Estimates, from a fitted model

For each compound: ML-estimated thermal conductivity [W/(m K)]; ML-estimated Young's modulus [GPa]; ML-estimated melting point [K]; ML-estimated indentation hardness [gigapascals]; ML-estimated Debye temperature [K]
As₂IrO₇ 8.7 110 1100 8.4 373
SbTeCl9 0.70 14 390 0.76 143
VSiTe₃ 1.43 47 1200 2.33 216
Lu2SnO5 4.58 180 2400 9.2 384
Na4CeP12 2.25 51 980 3.67 335
Cu₃Sb₀.₈Sn₀.₂S₄ 2.58 69 950 2.39 296
Hf-Al-Ni compound HfAlNi 14.7 210 1700 9.4 357
SrMg0.06Zn1.94As2 2.87 90 1500 3.66 300
Ca4ErCo3O10 2.45 160 1800 7.7 438
GeCoAs 8.7 190 1100 7.4 393
SmSbTe₂O 1.10 60 1200 1.90 187
BaC₂Se₂(OF)₆ 1.04 26 500 1.59 212
Zn₀.₈₄Be₀.₀₄Mg₀.₁₂Te₀.₄S₀.₆ 2.32 70 1400 2.16 275
BaSnN₂ (barium tin nitride) 6.3 100 1600 6.2 308
Ta-Mg compound TaMg 29.9 130 1700 2.47 298
Cs2RbBr3 0.75 20 870 0.152 142
Sc0.07Al0.93N 15.9 280 2400 17.2 896
Zr₀.₉₅₂Ta₀.₁₆₈Sb₀.₉Ir₀.₉₈ 6.3 190 2200 8.2 292
PrH₃ (praseodymium hydride) 4.58 110 1400 5.6 392
CuGa₀.₅In₀.₅S₂ (copper gallium indium sulfide) 4.12 80 1400 3.45 308
VGeTe₃ 1.47 45 1000 2.01 193
MnSbSe₃ (R-3) 1.65 42 1000 1.21 183
BaNdInS₄ (barium neodymium indium sulfide) 1.06 64 1500 2.69 248
CrCu2Ta2 12.8 230 1600 6.8 325